Surrogate-model predictions

formula  theory  interface separation energy [J m⁻²]
NaTmS2(0001) [R-3m]/Ag2SO4(111) [Fddd]  ML-r2SCAN+rVV10  1